ML-r2SCAN predicts that Lu$_{4}$Ga$_{2}$Po$_{2}$S$_{3}$O$_{4}$ in #4 has a mean phonon frequency of 231 cm-1.